Learned estimates of DFT results for known or invented materials.

1. Rh(111) contact to ML ZrS2: ML-r²SCAN+rVV10 W_ad (unrelaxed) 1.92 J/m²
2. Ni(100) contact to ML GeSe: ML-r²SCAN+rVV10 W_ad (unrelaxed) 3.47 J/m²